Estimates for ideal, clean interfaces

Crystal  Theory  Remark  Work of interfacial separation [J/m2]
SrMg (111) [Pm-3m] deposited on Nb<sub>3</sub>B<sub>2</sub> (100) [P4/mbm]  ML-estimated r2SCAN+rVV10  -  2.48
Y<sub>2</sub>BiO<sub>2</sub> (101) [I4/mmm] deposited on NaErS<sub>2</sub> (0001) [R-3m]  ML-estimated r2SCAN+rVV10  this method failed a lab check: work of separation  1.24
MoSe<sub>2</sub> (0001) [P6<sub>3</sub>/mmc] deposited on PbSe (110) [Fm-3m]  ML-estimated r2SCAN+rVV10  -  0.37
MgAu (111) [Pm-3m] deposited on ThNi<sub>2</sub> (0001) [P6/mmm]  ML-estimated r2SCAN+rVV10  -  2.72
P63/mmc Dy(10-10) on Pm-3m NdCd(111)  ML-estimated r2SCAN+rVV10  -  2.15
P4/mmm FePd(101) on F-43m NiMnSb(100)  ML-estimated r2SCAN+rVV10  -  3.09
Cmc21 Bi2SiO5(110) on Fd-3m Ge(100)  ML-estimated r2SCAN+rVV10  -  1.11
Pmmn Cu3Ge(001) on P63/mmc Zr(10-11)  ML-estimated r2SCAN+rVV10  -  3.28
Pmmn TaNi3(010) on Im-3m Fe(100)  ML-estimated r2SCAN+rVV10  -  4.56
WP<sub>2</sub> (010) [Cmc2<sub>1</sub>] deposited on Ba<sub>4</sub>As<sub>2</sub>O (001) [I4/mmm]  ML-estimated r2SCAN+rVV10  this method failed a lab check: work of separation  1.17
Ti<sub>2</sub>O<sub>3</sub> (0001) [R-3c] deposited on Ti<sub>2</sub>InN (0001) [P6<sub>3</sub>/mmc]  ML-estimated r2SCAN+rVV10  -  3.17
V<sub>3</sub>Sn (100) [Pm-3n] deposited on SiC<sub>2</sub>N<sub>4</sub> (100) [Pn-3m]  ML-estimated r2SCAN+rVV10  this method failed a lab check: work of separation  2.21
P-6m2 NbN(10-11) on Pnma Pt3Ge2(001)  ML-estimated r2SCAN+rVV10  -  3.08
PtTe (0001) [R-3m] deposited on Re (0001) [P6<sub>3</sub>/mmc]  ML-estimated r2SCAN+rVV10  -  2.04
NiSb<sub>2</sub> (110) [Pnnm] deposited on ZnAs (010) [Pbca]  ML-estimated r2SCAN+rVV10  this method failed a lab check: work of separation  1.33
CoS<sub>2</sub> (100) [Pa-3] deposited on K<sub>3</sub>OI (100) [Pm-3m]  ML-estimated r2SCAN+rVV10  this method failed a lab check: work of separation  0.81
Ti<sub>5</sub>Si<sub>4</sub> (001) [P4<sub>1</sub>2<sub>1</sub>2] deposited on K<sub>2</sub>SnCl<sub>6</sub> (100) [Fm-3m]  ML-estimated r2SCAN+rVV10  this method failed a lab check: work of separation  1.24
Ir (100) [Fm-3m] deposited on LaGa<sub>2</sub> (10-12) [P6/mmm]  ML-estimated r2SCAN+rVV10  -  4.05
ZnGeN<sub>2</sub> (010) [Pna2<sub>1</sub>] deposited on BaO<sub>2</sub> (001) [I4/mmm]  ML-estimated r2SCAN+rVV10  -  1.34
InSb (110) [F-43m] deposited on Li<sub>2</sub>CN<sub>2</sub> (101) [I4/mmm]  ML-estimated r2SCAN+rVV10  -  0.34
Rh (110) [Fm-3m] deposited on SrRuO<sub>3</sub> (010) [Pnma]  ML-estimated r2SCAN+rVV10  -  3.19
Nb (100) [Im-3m] deposited on TiSi<sub>2</sub> (010) [Cmcm]  ML-estimated r2SCAN+rVV10  -  4.47
Ta<sub>2</sub>N (11-2-1) [P-31m] deposited on Bi<sub>2</sub>O<sub>2</sub>Te (112) [I4/mmm]  ML-estimated r2SCAN+rVV10  this method failed a lab check: work of separation  2.18
P63/mmc Sr(10-11) on R-3m KHoS2(10-14)  ML-estimated r2SCAN+rVV10  this method failed a lab check: work of separation  1.01